Estimates, from a fitted model

# ML-estimated volume modulus [GPa]; ML-estimated rigidity [GPa]; ML-estimated enthalpy of formation [eV/atom]
Sb₀.₉P₀.₁ = 41.7, 23.0, -0.02
Ba2CdO3 = 82, 36.4, -2.4
Ca₃Rh₂(SiO₄)₃ = 162, 90, -2.8
EuNi₃B₀.₄₃₂Au₀.₀₄₈ = 127, 51, -0.33
Cs₀.₄Rb₀.₆Cd₂Br₅ = 15.2, 7.6, -1.3
NdO2 = 156, 64, -3.2
CeNi₄P₃ = 146, 74, -0.9
Sr(SeO₃)₂ = 35.6, 16.3, -1.5